According to ML-r2SCAN, NbCuIrGa in R3, rhombohedral has an estimated band gap of 0.21 eV.
According to ML-r²SCAN+rVV10, HfSn2SeS3 in Pnma, orthorhombic has an estimated band gap of 0.98 eV.
According to ML-r2SCAN, Cs2TaF7 in P1, triclinic has an estimated band gap of 6.19 eV.
According to ML-r2SCAN, Rh2PdGa3 in P4/mmm has an estimated band gap of 0.00 eV.
According to ML-r2SCAN, LaScMn2Si2 in Pmm2, orthorhombic has an estimated band gap of 0.00 eV.
According to ML-PBEsol, Y3GaSe2 in Immm, orthorhombic has an estimated band gap of 0.00 eV.
At the ML-r2SCAN level, Y4AsP2 in Pmma shows an estimated band gap of 0.00 eV.
At the ML-r2SCAN level, IrAlMn2 in Cmce shows an estimated band gap of 0.00 eV.
According to ML-r²SCAN+rVV10, Cu33Ba31 in R3m, rhombohedral has an estimated band gap of 0.00 eV.
According to ML-r²SCAN-L, Na2InGe4Pt in P-3, trigonal has an estimated band gap of 0.00 eV.
According to ML-PBEsol, Ho2Ge2O7 in P41212 (remark: 4f levels left out) has an estimated band gap of 3.80 eV.
According to ML-r2SCAN, Na3Ho8AgO8 in I4/mmm, tetragonal (remark: 4f levels left out) has an estimated band gap of 0.00 eV.